Estimates for ideal, clean interfaces

Q: What does ML-predicted r2SCAN+rVV10 give for Re(0001) on top of Na<sub>2</sub>PtO<sub>2</sub>(011) (remark: this method failed a lab check: work of separation)?
A: The work of separation W<sub>sep</sub> is 0.76 J/m².

Task: estimate the ML-predicted r2SCAN+rVV10 result for CuSe<sub>2</sub>(010) on top of TiC(100).
Answer: work of separation W<sub>sep</sub> 0.99 J/m²

Q: What does ML-predicted r2SCAN+rVV10 give for Zr<sub>2</sub>Ni(101) on top of Ti<sub>2</sub>O(0001)?
A: The work of separation W<sub>sep</sub> is 3.9 J/m².

Task: estimate the ML-predicted r2SCAN+rVV10 result for Ti<sub>9</sub>Se<sub>2</sub>(010) on top of Cr<sub>3</sub>C(001).
Answer: work of separation W<sub>sep</sub> 3.73 J/m²

Q: What does ML-predicted r2SCAN+rVV10 give for the CoSi<sub>2</sub>(110)–AgMg(110) interface (remark: this method has passed no lab check, and failed one on pairs that react)?
A: The work of separation W<sub>sep</sub> is 2.27 J/m².

Task: estimate the ML-predicted r2SCAN+rVV10 result for the LiF(001)–Ca(111) interface (remark: this method failed a lab check: a work of adhesion's change between two substrates).
Answer: work of separation W<sub>sep</sub> 0.25 J/m²

Q: What does ML-predicted r2SCAN+rVV10 give for Hf<sub>3</sub>Al<sub>3</sub>C<sub>5</sub>(0001) on top of Ba<sub>3</sub>P<sub>2</sub>O<sub>8</sub>(0001) (remark: this method failed a lab check: work of separation)?
A: The work of separation W<sub>sep</sub> is 0.45 J/m².

Task: estimate the ML-predicted r2SCAN+rVV10 result for FePt(100) on top of LaSeF(10-12) (remark: this method failed a lab check: work of separation).
Answer: work of separation W<sub>sep</sub> 1.75 J/m²

Task: estimate the ML-predicted r2SCAN+rVV10 result for P6/mmm TiB2(0001) on R3m Sb2TeSe2(0001) (remark: this method failed a lab check: work of separation).
Answer: work of separation W<sub>sep</sub> 2.88 J/m²

Q: What does ML-predicted r2SCAN+rVV10 give for tetragonal MoO<sub>2</sub>(100) on top of SnWO<sub>4</sub>(010) (remark: this method failed a lab check: work of separation)?
A: The work of separation W<sub>sep</sub> is 0.54 J/m².

Task: estimate the ML-predicted r2SCAN+rVV10 result for I4/mmm HfH2(112) on P213 PdGa(100).
Answer: work of separation W<sub>sep</sub> 2.69 J/m²

Task: estimate the ML-predicted r2SCAN+rVV10 result for Pm-3m NdZn(110) on P-31m SrSb2O6(10-11) (remark: this method failed a lab check: work of separation).
Answer: work of separation W<sub>sep</sub> 2.83 J/m²